Sr3CuFe2S8 in Pmm2 / ML-r²SCAN+U / bulk elastic modulus 45.6 GPa
rhombohedral ScRu2Zn2Si2 in #166 / ML-r2SCAN meta-GGA / plasma frequency ω_p 4.45 eV
tetragonal AgCuZnSiTe4 in #82 / ML-r²SCAN+rVV10 / electron band mass 0.188 m0
monoclinic Rb8Sr3Ca15Sb12As6 in #5 / ML-r²SCAN+rVV10 / modulus of rigidity (G) 16.1 GPa
monoclinic Y4CPS2 in #10 / ML-r2SCAN meta-GGA / intrinsic resistivity at 300 K 20.8 μΩ cm
triclinic Ba3TiZn2Sb3F29 in #2 / ML-r²SCAN+U (remark: without LO-TO splitting) / highest optical phonon frequency at Γ 680 cm⁻¹
orthorhombic Ca3SnF2 in #62 / ML-r2SCAN meta-GGA / bulk elastic modulus 44.5 GPa
Ag3PdF8 in C222 / ML-r2SCAN meta-GGA / formation energy per atom -1.33 eV/atom